Task: estimate the ML-RPBE result for the (130) face of Ag4Cd (I4/m).
Answer: adsorption energy of H by RPBE 0.32 eV

Q: What does an ML model of the study of adsorption in HSE06+D4 (starting from r2SCAN's structures) give for the (111) face of Pt3In14 (Fddd)?
A: The adsorption energy of H by HSE06+D4 is -0.13 eV.